Estimates, from a fitted model

# ML-estimated band gap [eV]; ML-estimated Debye temperature [kelvin]
Ag₂.₇₁Cd₀.₂₉BiS₄ is 1.09, 170
monoclinic AsGeAg (space group Cc) is 0.65, 230
Li7As1.2P1.8S11 is 2.93, 310
Y0.75Sc0.25H3 is 2.42, 560
Ba₂Y₀.₁TaIn₀.₉O₆ is 4.26, 440
CsGdCdS₃ is 3.51, 200
RbCoHgBi₂Se₆ is 0.88, 150
Cs₀.₈Rb₀.₂H₃Se₂O₆ is 4.75, 220
CsCrCO₃F is 3.08, 310
Na4Cr0.92In0.08NbS6 is 1.64, 290
FeTlO2 (space group R-3m) is 2.03, 250
LiGd₃(BrO₂)₂ is 5.45, 280
Tl₂MoCl₆ is 1.89, 150
H₃C₆Se₂O is 1.82, 220
MoSe0.21Te1.79 (space group P63/mmc) is 0.97, 220
La₃CoTeO₅ is 1.31, 310
NaCo₂BS₄ is 1.56, 300
Ca₃BiP₃O₁₂ is 4.13, 440
Rb2Fe0.95Co0.05Si3Se8 is 2.00, 180
Lu₂Se₃ (lutetium(III) selenide) is 2.41, 220
ScClO is 5.73, 360
NdZn3P3 is 0.50, 350
SbSnI is 1.05, 150
TlNiS₂ is 0.80, 190
Mn₂Fe₃.₉₅Cr₀.₀₅O₉ is 1.59, 530
Zn₀.₈₈Hg₀.₁₂Te is 1.64, 210
Sr0.06Pb0.94Se is 0.31, 170
Na₃Gd₃Hf₂S₁₀ is 2.42, 240
K₄MgGe₂Se₆ is 2.48, 190
RbIBr4 (space group P21/c) is 2.07, 110
ScSbO4 (space group P21/c) is 4.30, 620
AlSb₀.₈₃As₀.₁₇ is 1.59, 310